Estimates for ideal, clean interfaces

[surrogate r2SCAN+rVV10] TaC(100) on a CdTe(100) substrate (remark: this method failed a lab check: work of separation): work of separation = 0.88 J m-2
[surrogate r2SCAN+rVV10] KO(110) on a RbErS2(10-11) substrate: work of separation = 0.62 J m-2
[surrogate r2SCAN+rVV10] P63/mmc NiSb(0001) on I4/mcm SrS2(112) (remark: this method failed a lab check: work of separation): work of separation = 1.7 J m-2
[surrogate r2SCAN+rVV10] Y5Si3(10-10) on a CrB(111) substrate: work of separation = 3.45 J m-2